Estimates for ideal, clean interfaces

crystal, theory, remark, work of separation [J m⁻²]
NbAs(001)/Cu(111) interface, ML-r²SCAN+rVV10, -, 4
Ag3AsS3(11-20)/BaHCl(001) interface, ML-r²SCAN+rVV10, -, 0.3
I4/mcm Ta5Si3(110) on Pm-3m NiAl(110), ML-r²SCAN+rVV10, -, 3.7
Cmcm Pd3S(110) on I-43m Pd16S7(110), ML-r²SCAN+rVV10, -, 2.7
Fm-3m KCl(100) on Fm-3m CaO(100), ML-r²SCAN+rVV10, -, 0.3
ZrRu(100)/CuGaS2(110) interface, ML-r²SCAN+rVV10, this method failed a lab check: work of separation, 2.6
PbSe(111)/hexagonal CdSe(0001)A interface, ML-r²SCAN+rVV10, -, 0.6
AlTaO4(001)/NaRhO2(0001) interface, ML-r²SCAN+rVV10, -, 1
MoP(10-10)/ZrS(001) interface, ML-r²SCAN+rVV10, -, 1.7
Ir3Si(001)/CoSi(110) interface, ML-r²SCAN+rVV10, -, 4.3
NiAl(110)/SiO2(001) (I-42d) interface, ML-r²SCAN+rVV10, this method failed a lab check: work of separation, 1.9
Tm(10-10)/TiAl(110) interface, ML-r²SCAN+rVV10, -, 2.5
PtGeSe(010)/Mg3P2(100) interface, ML-r²SCAN+rVV10, -, 0.9
Be(0001)/MoSi2(101) (molybdenum disilicide structure), ML-r²SCAN+rVV10, "this method has passed no lab check, and failed one on pairs that react", 2.9
SnO(001)/AlSb(100) interface, ML-r²SCAN+rVV10, -, 0.5
Cmcm FeAl6(001) on I4/mmm In(110), ML-r²SCAN+rVV10, -, 1.6